Surrogate-model predictions

| Crystal | Space group | System | Theory | Activation energy for migration [eV] |
|---|---|---|---|---|
| CoSi2 | Fm-3m | Y(Si) diffusing via V(Si), fluorite-type | surrogate r2SCAN | 2.27 |